Values estimated by a neural network for real and hypothetical materials (not first-principles results).

When an intermetallic Mn3Pd2Au3(11-21) slab (space group P-62m) is calculated with ML-RPBE, the ΔE_CO* (RPBE) is -0.7 eV. We ran ML-r2SCAN+rVV10 on the (010) face of SrZnO2 (strontium zinc oxide) (space group Pmmn) and found that its ionization potential (IP) is 4.3 eV. We ran ML-r2SCAN on the (11-20) face of AlCr6W6N12 (aluminum chromium tungsten nitride) (space group P3m1) and found that its γ_surf is 2.8 J m⁻². We ran ML-r2SCAN+rVV10 with HSE06 band edges on Rh(001) deposited on Al2O3(0001) (corundum structure) and found that its barrier height Φ_Bn is 5.4 eV. When Pb2NiWO6 (lead nickel tungsten oxide) (space group Pnma) (absolute temperature 300 K) is calculated with ML-r2SCAN+U, the isotopically pure κ_ph is 1.4 W m⁻¹ K⁻¹. When C2H5N3NaO4VS (space group P-1) is calculated with ML-r2SCAN+rVV10, the hole effective mass is 9 m_0. When a neutral O vacancy in BaGaO(BO3) (space group Pccn) (at the O-rich extreme) is calculated with ML-r2SCAN+U, the E_f is 4.6 eV. When the (11-1) face of Cd2ScTaO6 (cadmium scandium tantalum oxide) (space group P21/c) is calculated with ML-r2SCAN, the ionization potential (IP) is 6.4 eV.